Properties predicted by machine learning for possibly hypothetical materials.

| Compound | Space group | Theory | Interband ε2 (1 eV) |
|---|---|---|---|
| Ir2 Ni1 Y2 | Pbam | ML-r2SCAN | 38.5 |
| SrCuIn2Ge | I4mm | ML-r2SCAN | 17.2 |
| YCuAu4Zn2 | R-3m | ML-r2SCAN | 46.0 |
| Al3 Ba4 Sr2 | Fmmm | ML-r2SCAN | 25.3 |
| Mo5 Ti1 V4 | P4/mmm | ML-r2SCAN | 32.1 |
| La2Ni4InSb3 | P-4m2 | ML-r2SCAN | 17.9 |
| As1 P1 S1 Sb1 Si2 Sr4 | I4mm | ML-r²SCAN+rVV10 | 3.12 |
| Ge2 S3 Si4 Te3 Y12 | P-31m | ML-r2SCAN | 11.1 |
| Ag3 Al1 In1 | Cmcm | ML-r2SCAN | 39.1 |
| C1 Ge1 Sn1 Y4 | Cmcm | ML-r2SCAN | 19.1 |
| Cu6AuZn2 | C2/m | ML-r2SCAN | 15.4 |
| S2 Te1 V1 | Pnma | ML-r2SCAN | 16.9 |
| C1 Hf2 | Pnma | ML-r2SCAN | 23.8 |
| B4 Mn1 Ti1 | P6/mmm | ML-r2SCAN | 38.0 |
| Au3Ag6Pd2 | Pmma | ML-r2SCAN | 16.8 |
| In12 Rh1 Sb3 Sc15 Zr1 | P-4m2 | ML-r2SCAN | 33.0 |
| Mg4PdAg3 | P4/mmm | ML-r2SCAN | 10.2 |
| Fe23 Ge1 Sb2 Y7 | Pnnn | ML-r2SCAN | 37.4 |
| Co1 Ge5 Ir1 Mn3 Rh6 | F-43m | ML-r2SCAN | 19.6 |
| Ba6 Pd1 Pt2 | P-31m | ML-r2SCAN | 18.0 |
| Ag2 La2 Pt4 Si6 Sr1 | I4/mmm | ML-r2SCAN | 25.5 |
| Mg1 P2 Pd8 | Immm | ML-r2SCAN | 37.6 |
| Ba2 Ca1 Ge1 | P1 | ML-r2SCAN | 17.4 |
| In2 La1 | Cmce | ML-r²SCAN+rVV10 | 34.1 |